formula & method & remark & electron barrier [eV] \\
\hline
Zr2Si on InP(001) & ML-r2SCAN with HSE06 band edges & this method failed a lab check & 0.35 \\
HfNi$_2$Si$_2$ deposited on CdZnTe$_2$ (110) & ML-r2SCAN with HSE06 band edges & this method failed a lab check & 0.61 \\
Zr$_3$Cu$_4$Si$_2$ deposited on O-terminated diamond (001) & ML-r2SCAN with HSE06 band edges & this method failed a lab check & 3.20 \\
ZrIr2 on InAlAs2(110) & ML-r2SCAN with HSE06 band edges & this method failed a lab check & 0.39 \\
Mn$_3$GaC deposited on Si (111), with Se segregation & ML-r2SCAN with HSE06 band edges & this method failed a lab check & 0.31 \\
Hf5Si3 on CdZnTe2(001) & ML-r2SCAN with HSE06 band edges & this method failed a lab check & 0.74 \\
LaRu$_2$ deposited on BeTe (001) & ML-r2SCAN with HSE06 band edges & this method failed a lab check & 1.33 \\
Zr$_3$Au deposited on diamond (111) & ML-r2SCAN with HSE06 band edges & this method failed a lab check & 4.01 \\
TiIr deposited on AlGaN$_2$ (000$\bar{1}$) & ML-r2SCAN with HSE06 band edges & this method failed a lab check & 1.64 \\
Ti$_5$Te$_4$ deposited on diamond (111) & ML-r2SCAN with HSE06 band edges & this method failed a lab check & 3.83 \\
ScRe2 on 4H-SiC(000-1) & ML-r2SCAN with HSE06 band edges & this method failed a lab check & 1.07 \\
InP3 on 3C-SiC(110) & ML-r2SCAN with HSE06 band edges & this method failed a lab check & 0.28 \\